A fitted model's guesses:

| Crystal | Space group | System | Method | Effective mass of electrons [m0] |
|---|---|---|---|---|
| Cl6CsTa | C2/c | - | ML-r2SCAN+rVV10 | 4.3 |
| Ba4Li4YSc3Te4Se8 | C2/c | - | ML-r2SCAN+rVV10 | 0.74 |
| Ge2LiO5Rb | P2_1 | - | ML-r2SCAN meta-GGA | 0.48 |
| NTe2 | P1 | - | ML-r2SCAN+rVV10 | 0.34 |
| In31MnO32 | I4mm | - | ML-r2SCAN meta-GGA | 0.28 |
| C16H12Cl2O4 | P-1 | - | ML-r2SCAN+rVV10 | 5.5 |
| AsO8SbSc2 | Pbcn | - | ML-r2SCAN meta-GGA | 0.59 |
| Cr2MnO11Sr2W | P3m1 | - | ML-r2SCAN+U | 6.5 |
| Al2CdO4 | Pmmm | - | ML-r2SCAN+rVV10 | 0.35 |
| Ca3ClF5 | Cmmm | - | ML-r2SCAN+rVV10 | 0.63 |
| Cs2F12NaTi3 | R-3m | - | ML-r2SCAN+U | 15.2 |
| C8H12CdAl6S4 | P2_1/c | - | ML-r2SCAN+rVV10 | 1.08 |
| AsBrHg3Se4 | P6_3mc | - | ML-r2SCAN+rVV10 | 0.30 |
| Br6Cs2Se | R3m | - | ML-r2SCAN+rVV10 | 0.54 |
| C7H8BrNO2S | P2_1/c | - | ML-r2SCAN+rVV10 | 5.8 |
| CaCuTiSe3 | Cmcm | - | ML-r2SCAN meta-GGA | 1.41 |
| N6SrZr4 | Cmcm | - | ML-r2SCAN meta-GGA | 0.77 |
| Dy3LaO16V4 | C222 | - | ML-r2SCAN meta-GGA | 1.31 |
| C4H8F2OS | P2_1/c | - | ML-r2SCAN+rVV10 | 4.9 |
| NiO12Te3Zn2 | C2/m | - | ML-r2SCAN meta-GGA | 0.33 |
| Ba3Lu2O6 | I4/mmm | carriers: electrons | ML-HSE06 with spin-orbit coupling where it matters, over all directions | 0.81 |
| Cs2CdPH | P21/m | - | ML-r2SCAN+rVV10 | 0.48 |
| CaO12P3SnTi | R3c | - | ML-r2SCAN+U | 0.60 |
| AsCuPS | P-1 | - | ML-HSE06 + spin-orbit coupling | 0.54 |